glassy (Al2O3)0.333(TiO2)0.48(ZrO2)0.187 by ML-r²SCAN+rVV10 (remark: a learned potential made the glass) -> elastic modulus 142 GPa